Machine-learning estimates, not calculations

We ran estimated HSE06 on interstitial Hf next to interstitial K in monoclinic HfO2 (P21/c) and found that its binding energy (neutral defects, positive means attraction) is 0.89 eV.